Neural-network predictions for real and hypothetical materials (not first-principles results)

Compound  Theory  Remark  Result
interface of Ba0.5Pb0.5Hf0.25Ge0.75O3 with SrSnxGe1−xO3 (x = 0.5) on a (001) BaGeO3 substrate  an ML model of a dielectric-dependent hybrid + spin-orbit coupling  this method failed a lab check  conduction band offset E_c(SrSn0.5Ge0.5O3) − E_c(Ba0.5Pb0.5Hf0.25Ge0.75O3) -0.55 eV
interface of LaLuO3 with K0.5Na0.5Ta0.25Nb0.75O3 on a (001) PbTiO3 substrate  an ML model of a dielectric-dependent hybrid + spin-orbit coupling  this method failed a lab check  conduction band offset E_c(K0.5Na0.5Ta0.25Nb0.75O3) − E_c(LaLuO3) -3.82 eV
interface of LaxY1−xLuO3 (x = 0.5) with KTaxSb1−xO3 (x = 0.75) on a (001) Ba0.5Sr0.5TiO3 substrate  an ML model of a dielectric-dependent hybrid + spin-orbit coupling  this method failed a lab check  conduction band offset E_c(KTa0.75Sb0.25O3) − E_c(La0.5Y0.5LuO3) -3.12 eV
interface of SrxCa1−xTiO3 (x = 0.5) with PbZrO3 on a (001) PbTiO3 substrate  an ML model of a dielectric-dependent hybrid + spin-orbit coupling  this method failed a lab check  conduction band offset E_c(PbZrO3) − E_c(Sr0.5Ca0.5TiO3) 0.45 eV
interface of BaTiO3 with BiInxLu1−xO3 (x = 0.25) on a (001) SrSnO3 substrate  an ML model of a dielectric-dependent hybrid + spin-orbit coupling  this method failed a lab check  conduction band offset E_c(BiIn0.25Lu0.75O3) − E_c(BaTiO3) 1.35 eV
interface of SrxCa1−xHfO3 (x = 0.5) with PbHfxTi1−xO3 (x = 0.25) on a (001) BaZrO3 substrate  an ML model of a dielectric-dependent hybrid + spin-orbit coupling  this method failed a lab check  conduction band offset E_c(PbHf0.25Ti0.75O3) − E_c(Sr0.5Ca0.5HfO3) -2.54 eV
PbGeO3/KTa0.75Nb0.25O3 on YAlO3(001)  an ML model of a dielectric-dependent hybrid + spin-orbit coupling  this method failed a lab check  conduction band offset E_c(KTa0.75Nb0.25O3) − E_c(PbGeO3) 1.55 eV
interface of AgNbO3 with NaNbxSb1−xO3 (x = 0.75) on a (001) KNbO3 substrate  an ML model of a dielectric-dependent hybrid + spin-orbit coupling  this method failed a lab check  conduction band offset E_c(NaNb0.75Sb0.25O3) − E_c(AgNbO3) 0.30 eV